However they are worded, all statements below give machine-learned estimates of the named method's results, not calculations or measurements. Some random noise has been added.

Question: For the first-neighbour pair formed by Cu at an interstitial site and the C-on-Ge substitution in SiGe, ordered as zinc blende (the real alloy is random), what is the neutral complex binding energy in ML-estimated HSE06? Answer: -0.30 eV.
In ML-estimated HSE06, the attachment energy (one extra neutral interstitial joining a neutral cluster, positive if bound) associated with the defect in silicon made by adding interstitial Li to the Zn4V complex is 1.53 eV.
Going by ML-estimated HSE06, the complex binding energy (sum of the two neutral formation energies minus that of the neutral pair) for a single Hf atom replacing Ge and Nb at an interstitial site side by side in germanium should be 1.7 eV.
ML-estimated HSE06 | the nearest-neighbour pair of a single Sc interstitial and the F_Si substitutional defect in SiGe, ordered as zinc blende (the real alloy is random) | defect-pair binding energy (all species neutral, positive for attraction) | 2.7 eV
